# Learned estimates of DFT results for materials that may not exist (not simulated directly)

With ML-r²SCAN+rVV10, we obtain for K3GaS3 (P2_1/c) (remark: without LO-TO splitting) a highest Γ-point phonon frequency of 377 cm⁻¹.